Wherever a method is named below, the value is a machine-learned estimate of what it would give, not a calculation or measurement. Some random noise has been added.

For reference, the ML-estimated r²SCAN separation energy per unit area (after relaxation, impurity kept on the side that minimizes the energy) for MgGa2O4(001) covered first with F impurities at 1.4e15 cm⁻² and then with Ni(111) (remark: not checked against measurements) is 0.25 J m-2.
Our ML-estimated HSE06 estimate of the cluster binding energy (isolated neutral vacancy and dopants minus the neutral cluster) for a vacancy whose nearest neighbours include three N and one S in diamond cubic elemental silicon (Fd-3m, no. 227) is about 10.5 eV.
Note on an interface holding S at a coverage of 3/4 ML between Zn(0001) and β-gallia-structured Ga2O3(100) (remark: not checked against measurements): separation energy per unit area (after relaxation, impurity kept on the side that minimizes the energy) with ML-estimated r²SCAN is 0.04 J m-2.
[ML-estimated r2SCAN+rVV10] The work of separation (relaxed, with the impurity staying on whichever surface gives the lower energy) for a layer of Ag(111) on a substrate of InTaO4(010) with 8.0 atoms of P per square nanometre sandwiched between them (remark: this method failed a lab check: a work of adhesion's change between two substrates) is 0.8 J m-2.
Within the ML-estimated HSE06 approximation, the binding energy E_b for neutral defects (isolated defects minus complex) for the Cr_i–Zn_Ti complex in anatase TiO2 (I4_1/amd) takes the value 4.2 eV.
The Eb (neutral pair from neutral constituents, positive = bound) obtained with ML-estimated HSE06 for a pair made of Sb substituting for As and a B interstitial in zinc blende boron arsenide is about 0.0 eV.
For reference, the ML-estimated r2SCAN+rVV10 relaxed separation work for Pb(111) on MgO(110) with a sheet density of 1.0e15 F atoms per cm² trapped beneath the film (remark: this method failed a lab check: a work of adhesion's change between two substrates) is about 2.7 J m-2.
The predicted binding energy (positive if they attract) (between neutral defects) for the (B(Si) + Znᵢ) complex in zinc-blende Si₀.₅Ge₀.₅ (F4̄3m, cubic, an ordered alloy), using ML-estimated HSE06, is 1.0 eV.
The ML-estimated HSE06 result for the binding energy of the complex (neutral pair from neutral constituents, > 0 is attractive) of a defect pair of a W interstitial and a Cu interstitial in zinc-blende SiGe (No. 216, an ordered alloy) is 0.6 eV.
Method: ML-estimated r²SCAN; property: bulk-to-interface segregation energy; structure: interstitial Co at the interface that Si(100) forms with ScP (remark: an idealized interface); value: about -1.94 eV.
The ML-estimated r²SCAN value of the bulk-to-interface segregation energy for the Na_i defect at the interface that Ge(100) forms with Pb (remark: an idealized interface) is -1.64 eV.
The predicted segregation energy per atom (most stable interface position minus a position inside the semiconductor) for the Ni2In/Ge(110) interface with an extra Mo atom between lattice sites (remark: an idealized interface), using ML-estimated r²SCAN, is -2.9 eV.
If ML-estimated r2SCAN+rVV10 is used for the CuPd(110)/VN(001) boundary decorated with C impurities at 2.7e14 cm⁻² (remark: this method has passed no lab check, and failed one on pairs that react), the resulting work of separation after relaxation is 2.1 J m-2.
Applied to silicon substituting for antimony paired with the boron interstitial in GaSb-I, ML-estimated HSE06 gives the binding energy of the complex (neutral pair from neutral constituents, positive if bound) as 1.4 eV.
Going by ML-estimated r²SCAN, the segregation energy per atom (most stable interface position minus a position inside the semiconductor) for an interstitial Al atom at the interface of Ta2Ni on Si(100) (remark: an idealized interface) should be -1.46 eV.
For a single Zn interstitial at the Si(110) face beneath a layer of HfGa3 (relaxed from COD 1522705) (remark: an idealized interface), the minimum segregation energy (interface minus semiconductor interior, at the most favourable site) expected from ML-estimated r²SCAN is -1.9 eV.
With ML-estimated HSE06, the attachment energy (one extra neutral interstitial joining a neutral cluster, positive if bound) for the defect in diamond cubic Si (Fd-3m) made by adding a single O interstitial to a single Se2V defect is 2.5 eV.
